Estimates, from a fitted model

Working with Ag₂ZrSb₃F₁₅? Remember its ML-estimated melting temperature is 534 K. The ML-estimated melting point of Y₂Zn is of order 993 kelvins. It is known that SeF₄ (selenium tetrafluoride) has an ML-estimated melting point T_m of 250 K. Property summary for Ru₁₃Gd: ML-estimated melting point, 2040 K.